Estimates for ideal, clean interfaces

Within ML-predicted r2SCAN+rVV10, bismuth niobate (110) [Pnna] covered by zinc oxide (10-10) [P63mc] is found to have an interface separation energy of 1.17 J m-2. bismuth triiodide (01-12) [R-3] covered by vanadium diboride (10-11) [P6/mmm] was studied in ML-predicted r2SCAN+rVV10 (remark: this method failed a lab check: work of separation), where its interface separation energy equals 0.72 J m-2. Within ML-predicted r2SCAN+rVV10, aluminum phosphide (111)B [F-43m] covered by niobium(111) [Im-3m] (remark: this method failed a lab check: work of separation) is found to have an interface separation energy of 3.4 J m-2. yttrium dititanate (110) [Fd-3m] covered by Ni3Sn4(20-1) [C2/m] was studied in ML-predicted r2SCAN+rVV10 (remark: this method failed a lab check: work of separation), where its interface separation energy equals 0.73 J m-2. Within ML-predicted r2SCAN+rVV10, SrPd5(10-10) [P6/mmm] covered by cobalt(10-10) [P63/mmc] is found to have an interface separation energy of 3.03 J m-2. Within ML-predicted r2SCAN+rVV10, Fm-3m PtIn2(111) on P21/m ZrTe3(10-1) is found to have an interface separation energy of 0.91 J m-2. Within ML-predicted r2SCAN+rVV10, calcium bromide (010) [Pnnm] covered by dihafnium silicide (001) [I4/mcm] (remark: this method failed a lab check: work of separation) is found to have an interface separation energy of 0.86 J m-2. titanium silicon carbide (10-12) [P63/mmc] covered by tungsten disilicide (001) [I4/mmm] was studied in ML-predicted r2SCAN+rVV10, where its interface separation energy equals 3.26 J m-2. Within ML-predicted r2SCAN+rVV10, HfSiS(001) [P4/nmm] covered by titanium(0001) [P63/mmc] is found to have an interface separation energy of 2.84 J m-2. Within ML-predicted r2SCAN+rVV10, Pnma PtSi(101) on Cmcm DyCl3(010) (remark: this method failed a lab check: work of separation) is found to have an interface separation energy of 0.61 J m-2. strontium(001) deposited on zinc oxide (11−20) (wurtzite structure) was studied in ML-predicted r2SCAN+rVV10 (remark: this method failed a lab check: a work of adhesion's change between two substrates), where its work of interfacial separation per unit area equals 1.45 J m-2. Within ML-predicted r2SCAN+rVV10, P63/mmc Ru(10-11) on P6/mmm FeSn(20-21) is found to have an interface separation energy of 3.99 J m-2. titanium(0001) [P63/mmc] covered by manganese antimonide (10-11) [P63/mmc] was studied in ML-predicted r2SCAN+rVV10, where its interface separation energy equals 3.47 J m-2. Within ML-predicted r2SCAN+rVV10, Nb2B3(010) [Cmcm] covered by hafnium nitride (100) [Fm-3m] is found to have an interface separation energy of 5.28 J m-2. Within ML-predicted r2SCAN+rVV10, praseodymium(III) oxide (110) [Ia-3] covered by platinum(110) [Fm-3m] (remark: this method failed a lab check: work of separation) is found to have an interface separation energy of 2.27 J m-2. P6222 NbSi2(10-11) on P4/mmm PdHg(101) was studied in ML-predicted r2SCAN+rVV10, where its interface separation energy equals 2.58 J m-2. Within ML-predicted r2SCAN+rVV10, Pnma GeSe(100) on P-31m Li2ZrF6(10-10) is found to have an interface separation energy of 0.26 J m-2. calcium fluoride (111) [Fm-3m] covered by tin telluride (100) [Fm-3m] was studied in ML-predicted r2SCAN+rVV10, where its interface separation energy equals 0.25 J m-2. niobium disilicide (0001) [P6222] covered by scandium monogermanide (010) [Cmcm] was studied in ML-predicted r2SCAN+rVV10, where its interface separation energy equals 2.79 J m-2. Within ML-predicted r2SCAN+rVV10, LaPb3(100) [Pm-3m] covered by BaAg5(0001) [P6/mmm] is found to have an interface separation energy of 1.42 J m-2. gallium selenide (0001) [P63/mmc] covered by thorium mononitride (111) [Fm-3m] was studied in ML-predicted r2SCAN+rVV10 (remark: this method failed a lab check: work of separation), where its interface separation energy equals 1.96 J m-2. Ta2Se(001) [P4/nmm] covered by LaRh(001) [Cmcm] was studied in ML-predicted r2SCAN+rVV10, where its interface separation energy equals 1.07 J m-2. Within ML-predicted r2SCAN+rVV10, Fm-3m Ir(111) on Pnnm CrB4(100) is found to have an interface separation energy of 4.78 J m-2. Ti2InN(0001) [P63/mmc] covered by dinickel boride (101) [I4/mcm] was studied in ML-predicted r2SCAN+rVV10, where its interface separation energy equals 5.11 J m-2. TaRu(110) [P4/mmm] covered by Co2MnSn(100) [Fm-3m] was studied in ML-predicted r2SCAN+rVV10, where its interface separation energy equals 4.93 J m-2. potassium arsenide (0001) [P63/mmc] covered by Pd2Ge(11-21) [P-62m] was studied in ML-predicted r2SCAN+rVV10 (remark: this method failed a lab check: work of separation), where its interface separation energy equals 0.99 J m-2. Mo3Te4(01-12) [R-3] covered by palladium monotelluride (10-11) [P63/mmc] was studied in ML-predicted r2SCAN+rVV10, where its interface separation energy equals 0.58 J m-2. HfMo2(100) [Fd-3m] covered by bismuth(0001) [R-3m] was studied in ML-predicted r2SCAN+rVV10, where its interface separation energy equals 2.3 J m-2. Bi2GeO5(100) [Cmc21] covered by Bi2TeO6(010) [Cmce] was studied in ML-predicted r2SCAN+rVV10, where its interface separation energy equals 2.72 J m-2. copper(110) [Fm-3m] covered by LaPb3(100) [Pm-3m] was studied in ML-predicted r2SCAN+rVV10, where its interface separation energy equals 2.33 J m-2. Within ML-predicted r2SCAN+rVV10, magnesium titanate (01-12) [R-3] covered by chromium aluminum carbide (0001) [P63/mmc] (remark: this method failed a lab check: work of separation) is found to have an interface separation energy of 2.23 J m-2. Within ML-predicted r2SCAN+rVV10, TiW(110) [Fd-3m] [bcc (110)] covered by holmium(10-11) [P63/mmc] is found to have an interface separation energy of 3.2 J m-2.